{"formula": "Zn₂Sn₂AsP₃", "sg": "C2, no. 5", "case": "Sb at the Sn position (Sb_Sn)", "xc": "ML-HSE06 hybrid DFT", "remark": "further charges may be stable", "(0/+1) charge transition level above the VBM [eV]": 1.21}